Q: What does ML-r²SCAN give for Mg2GaGe2P5 (space group C2221)?
A: The average volume per atom is 22 Å^3/atom.

Task: estimate the ML-r²SCAN result for BaHf2Ag4 (space group Immm).
Answer: average volume per atom 23 Å^3/atom